However they are worded, all statements below give machine-learned estimates of the named method's results, not calculations or measurements. Some random noise has been added.

This section concerns Ag(111) on Nb2O5(111) with 13.9 atoms of magnesium per square nanometre trapped beneath the film (remark: not checked against measurements), whose work of separation after relaxation in estimated DFT-r2SCAN is 2.08 J/m2.
The binding energy (positive if they attract) (between neutral defects) for the Bi_O–Bi_Sn complex in α-stannous oxide (#129), according to estimated DFT-HSE06, is about 0.7 eV.
The relaxed separation work (lower of the values for leaving the impurity on the film or on the substrate) for Sn(100) bonded to HfSi(210) with 2.8 carbon atoms per square nanometre in between (remark: this method has passed no lab check, and failed one on pairs that react), according to estimated r²SCAN+rVV10, is about 1.4 J/m2.
For a system consisting of the (F(i)–W(Si)) defect complex in zinc blende Si0.5Ge0.5 (ordered alloy), the estimated DFT-HSE06 binding energy (neutral pair from neutral constituents, positive means attraction) is 1.9 eV.
The relaxed work of separation (cost per unit area of detaching the film, with the impurity on the more favourable face) for W(110) on Hf-terminated SrHfO3(101) with carbon impurities at 3.0e14 cm⁻² trapped beneath the film (remark: this method failed a lab check: a work of adhesion's change between two substrates), according to estimated r²SCAN+rVV10, is about 1.48 J/m2.
[estimated DFT-r2SCAN] The segregation energy (best interface site versus semiconductor bulk, negative values favour pile-up) for an interface between Hf (hcp) and Si(110) containing one scandium atom in an interstitial position (remark: an idealized interface) is -2.7 eV.
With the estimated DFT-HSE06 functional, the trap binding energy (last interstitial only, all species neutral, positive if trapped) for an interstitial titanium atom trapped by a cluster of three N substituted next to a vacancy in diamond cubic Si (Fd-3m) works out to 1.3 eV.
The estimated DFT-HSE06 data give the complex binding energy (positive means attraction) for neutral defects for an interstitial Ti atom adjacent to substitutional As on the O site in monoclinic hafnium dioxide as 3.85 eV.
In this work, the interfacial work of separation for a layer of Tl(0001) on a substrate of polar orthorhombic hafnia-type HfO2(210) with 4.4 atoms/nm² of nitrogen sandwiched between them (remark: this method failed a lab check: a work of adhesion's change between two substrates) at the estimated r²SCAN+rVV10 level is about 0.6 J/m2.
